ML-DFT (r2SCAN) gives NbTiCS (P6_3mc, #186) a B/G of 1.53.

ML-DFT (r2SCAN) predicts that MnZn10In2Co2Cu2 (P2/m, #10) has a B/G of 2.34.

ML-DFT (r2SCAN) gives CaMg8Ir4 (I4/mmm, #139) a B/G of 2.15.

ML-r2SCAN+U gives AgFeSi2O6 (C2/c, #15) a B/G of 2.18.

ML-DFT (r2SCAN) gives SrIrIn5 (P4/mmm, #123) a B/G of 1.69.

ML-DFT (r2SCAN) gives AgPtScO4 (Imma, #74) a B/G of 3.97.

ML-r2SCAN+rVV10 predicts that Fr2WSe4 (Pnma, #62) has a B/G of 1.93.

ML-DFT (r2SCAN) predicts that CaCd3As4O14 (P4/n, #85) has a B/G of 2.45.

ML-r2SCAN+U predicts that LiTlNi2F8 (P-1) has a B/G of 2.27.

ML-DFT (r2SCAN) predicts that Ti6Ir5Pt (C2/m, #12) has a B/G of 2.47.

ML-r2SCAN+rVV10 gives TaVSbTe6 (Cmmm, #65) a B/G of 1.65.

ML-DFT (r2SCAN) gives Se3IrPt2Ga3 (P-62m, #189) a B/G of 2.63.